About these data: all values are estimated by a machine-learned model of the named method and are neither calculated nor measured. Some random noise has been added.

The ML-predicted HSE06 data give the neutral complex binding energy for silicon with an interstitial W atom sitting right next to Cr occupying one Si site as 2.4 eV.
Applied to an extra Na atom between lattice sites added to a dopant-vacancy complex of composition Sn4V in germanium, ML-predicted HSE06 gives the interstitial detachment energy (cost of moving the added interstitial far from the cluster, all species neutral) as about 0.4 eV.
If you need the segregation energy for interstitial Pd where Pt2Ge meets Ge(001) (remark: an idealized interface), ML-predicted r2SCAN gives -1.3 eV.
If you need the attachment energy (one extra neutral interstitial joining a neutral cluster, positive if bound) for the vacancy-centred BeV cluster in Ge after capturing interstitial Li, ML-predicted HSE06 gives 1.9 eV.
The ML-predicted HSE06 pair stabilization energy (energy saved by combining two neutral defects into a neutral complex) for monolayer MoS2 with the Mo monovacancy sitting right next to Ti substituting for Mo is 0.7 eV.
The ML-predicted HSE06 number for the binding energy of C occupying one O site with the O vacancy as its nearest neighbour in monoclinic HfO2 (remark: all defects neutral) is 2.9 eV.
Our ML-predicted HSE06 estimate of the binding energy (drop in energy from two distant neutral defects to one neutral pair) for the nearest-neighbour configuration of the Co_i defect and O occupying one C site in SiC (P63mc) is 2.11 eV.
Applied to an extra Cr atom between lattice sites adjacent to one Sc atom in place of a host B atom in BN (F-43m), ML-predicted HSE06 gives the pairing energy (isolated neutral defects minus neutral pair, positive if bound) as 0.98 eV.
The ML-predicted r2SCAN prediction for the relaxed work of separation (cost per unit area of detaching the film, with the impurity on the more favourable face) of an interface holding S at an areal density of 4.1 nm^-2 between Sn(100) and lithium niobate-type LiNbO3(11-20) (remark: not checked against measurements) is about 0.4 J/m².
In the ML-predicted r2SCAN+rVV10 description of an interface holding 7.6 Cr atoms per square nanometre between Rh(111) and corundum-type In2O3(0001) (remark: this method failed a lab check: a work of adhesion's change between two substrates), the relaxed separation energy per unit area is about 3.5 J/m2.
The defect binding energy (pair and separate parts all uncharged, positive means bound) for Pt on the Ti sublattice directly beside Ta at an interstitial site in tetragonal SrTiO3, according to ML-predicted HSE06, is about 7.2 eV.
Method: ML-predicted r2SCAN; property: best-site segregation energy (interface minus semiconductor interior); structure: Sn occupying one Ge site located at the Ge(001)/TiSi2 boundary (remark: an idealized interface); value: -0.5 eV.
System: the CoSi2/Ge(110) interface with vanadium at an interstitial site (remark: an idealized interface); functional: ML-predicted r2SCAN; minimum segregation energy (interface minus semiconductor interior, at the most favourable site): about -3.9 eV.
Using ML-predicted r2SCAN+rVV10, we find that the interfacial work of separation (both surfaces relaxed, impurity retained by the one that binds it more strongly) for YF3(010) (β-YF3 structure) coated with In(101), with Mg at 1.00 monolayer coverage at the boundary (remark: this method failed a lab check: a work of adhesion's change between two substrates) is 0.60 J/m2.
The segregation energy per atom (most stable interface position minus a position inside the semiconductor) that ML-predicted r2SCAN assigns to the Ni3Ge/Si(110) interface with a single C interstitial (remark: an idealized interface) is about -2.3 eV.
[ML-predicted r2SCAN] The segregation energy (dopant energy at the best interface site minus that inside the semiconductor) for the F_i defect at the interface between amorphous ScTaO4 and Si(001) (remark: an idealized interface; a learned potential made the glass) is -2.91 eV.
Evaluating the neutral-interstitial binding energy for vanadium at an interstitial site attached to a vacancy with four C on neighbouring lattice sites in silicon with ML-predicted HSE06 gives 2.96 eV.
